Approximate values: calculated results with some random noise added.

For the grain boundary segregation free energy for Hf dissolved in Pd at 900 K, the approximate DFT (r2SCAN) value is about 0.02 eV.
The approximate hybrid DFT (HSE06) value of the interfacial segregation energy relative to bulk In₀.₅Ga₀.₅P for Sc in place of Al, Ga or In at the interface of In0.5Al0.5P on In0.5Ga0.5P(001) (1.55×10¹⁴ per cm²) is 0.0 eV.
Property: migration barrier in all three dimensions; system: Siᵢ diffusion in cadmium telluride (F4̄3m, zinc-blende, neutral charge state); approximate DFT (r2SCAN) value: about 0.61 eV.
At the approximate hybrid DFT (HSE06) level, the shift of ΔEv and ΔEc (Si − Si₀.₇₅Ge₀.₂₅) for C in place of Ge or Si at the interface of Si on Si0.75Ge0.25(001) (1.66×10¹⁴ per cm²) (remark: the alloy is an ordered stand-in) is about 0.0 eV.
The value we adopt for the approximate hybrid DFT (HSE06) metastable transition level ε(+1/0) measured down from the CBM of N on O's site next to Sr on La's site in hexagonal La2O3 (P-3m1) (remark: the host may rearrange around N_O–Sr_La(+1); the host may rearrange around N_O–Sr_La(0)) is about 2.8 eV.
Q: What is the approximate DFT (r2SCAN) pairing energy (Al(Ga) (q = 0) + Be(Ga) (q = 0) -> (Al(Ga)–Be(Ga)) (q = 0), > 0 is attractive) for Al on Ga's site next to Be on Ga's site in beta-Ga2O3 (C2/m)? A: about -0.2 eV.
Modelling Se(P)-V(P) in zinc-blende indium phosphide (F4̄3m) with approximate hybrid DFT (HSE06), one finds that the metastable transition level ε(+2/+1) measured from the VBM is about 0.87 eV.
Note on the 2D heterostructure SrFI/InSe (remark: this method failed a lab check: barrier for holes): valence band lineup (InSe measured from SrFI) with approximate r²SCAN+rVV10 with HSE06 band edges is about 0.97 eV.
In the case of Sr(Hf)-Sr(Hf) in monoclinic hafnium oxide (P2₁/c) (remark: the host may rearrange around Sr_Hf–Sr_Hf(-2)), the metastable transition level ε(−1/−2) measured down from the CBM from approximate hybrid DFT (HSE06) is about 4.32 eV.
Within approximate r²SCAN+rVV10 with HSE06 band edges, the electron Schottky barrier for an ErSb(100)/ferroelectric orthorhombic HfO₂(100) stack (remark: this method failed a lab check: a barrier's change between two metals on one substrate; 4f levels left out) comes to about 1.56 eV.
Evaluating the band offset shift (Si₀.₇₅Ge₀.₂₅ − Si) for nitrogen occupying Ge or Si lattice sites at the interface of Si₀.₇₅Ge₀.₂₅ on (001)-oriented silicon (0.84×10¹⁴ per cm²) (remark: another sort of site lies lower; the alloy is an ordered stand-in; a nearly equal site gives another shift) with approximate DFT (r2SCAN) gives about 0.01 eV.
